Learned estimates of DFT results:

Formula; Symmetry; Case; Theory; Remark; Result
Ag2InGaTe4; I-4; H on Te's site, in the growth that favours it most; ML-r²SCAN+rVV10 with HSE06 band edges; further charges may be stable; formation energy with Fermi level at valence band top (charge -1) 2.70 eV
SrMg2(PO4)2; R-3; -; ML-r2SCAN; -; hole mass (in the ab plane) 4.3 m_e
YHfCu2Sn2; P-3m1; -; ML-r2SCAN; -; highest plasma frequency 3.62 eV
K4P2Se6·4H2O; Cmce; -; ML-r²SCAN shifted to the HSE06 gap with spin–orbit coupling; -; onset of direct absorption at 1 per μm 3.02 eV
BaAgScSe3; P2_1/m; Ca-on-Ba substitution, growth conditions most conducive to defect formation; ML-r²SCAN+rVV10 with HSE06 band edges; further charges may be stable; formation energy with Fermi level at valence band top (charge 0) 0.48 eV
La3PdAu2Zn3; P-62m; -; ML-r2SCAN; -; resistivity times mean free path along best axis 11.5 ×10⁻¹⁶ Ω m²
CsDyCdTe3; Cmcm; -; ML-r²SCAN+rVV10; -; transverse sound speed 1.57 km/s
La2Se2S; Ibam; -; ML-r²SCAN+rVV10; -; predicted gap slope with log volume 3.28 eV
KBaYB6O12; R3; -; ML-r2SCAN; -; largest longitudinal e 0.26 C/m²
Ti2Ni2Ag2InCa; P-4m2; -; ML-r2SCAN; -; interband ε2 (1.25 eV) 24.0
Hf4SnN2Sb; P-6m2; -; ML-r2SCAN; -; cohesive energy with spin-orbit coupling 6.01 eV/atom
Sr3Pa2O; Cmcm; -; ML-r²SCAN+rVV10; -; lowest plasma frequency 1.15 eV